ML-HSE06 gives rhombohedral H3RhO3 in #146 a predicted direct gap Eg^dir of 3.66 eV.

ML-r2SCAN predicts that hexagonal FeCu4Si4Pd2Ru in #186 has a root-mean-square Fermi velocity of 3.41 ×10⁵ m/s.

ML-r2SCAN predicts that MgTi9Mn6P7 in R3 has a FM stabilisation energy against the most favourable competing order of 2 meV per magnetic atom.

ML-r2SCAN gives tetragonal ordered SrTaTe1.5S1.5 in #141 an interband contribution to ε2 at 0.5 eV of 9.1.